# Neural-network predictions for known or invented materials (not simulated directly)

AgPd3Nb2 (space group P4/mmm, No. 123)
functional: ML-DFT-r2SCAN
interband ε2 (0.5 eV): 76

Rh2Zn3V3Ta4 (space group P-3m1, No. 164)
functional: ML-DFT-r2SCAN
interband ε2 (0.5 eV): 85

W2V3Si (space group R-3m)
functional: ML-DFT-r2SCAN
interband ε2 (0.5 eV): 67

Al2IrNiHf2Pt2 (space group P-4m2, No. 115)
functional: ML-DFT-r2SCAN
interband ε2 (0.5 eV): 49

Ga2InSr4 (space group R-3m, No. 166)
functional: ML-DFT-r2SCAN
interband ε2 (0.5 eV): 49

PdNi2Co3CaNa2 (space group Cmmm, No. 65)
functional: ML-DFT-r2SCAN
interband ε2 (0.5 eV): 47

AuGaZn6 (space group P21/c, No. 14)
functional: ML-DFT-r2SCAN
interband ε2 (0.5 eV): 112

AuWSc4 (space group P4/mmm, No. 123)
functional: ML-DFT-r2SCAN
interband ε2 (0.5 eV): 57

LaScAgAl (space group F-43m)
functional: ML-DFT-r2SCAN
interband ε2 (0.5 eV): 55

PdAgAl2 (space group Fm-3m)
functional: ML-DFT-r2SCAN
interband ε2 (0.5 eV): 8.2

Sn2Mn3RuSc3 (space group P-62m, No. 189)
functional: ML-DFT-r2SCAN
interband ε2 (0.5 eV): 44.7

PdLa3Se2 (space group Immm, No. 71)
functional: ML-r²SCAN+rVV10
interband ε2 (0.5 eV): 41.9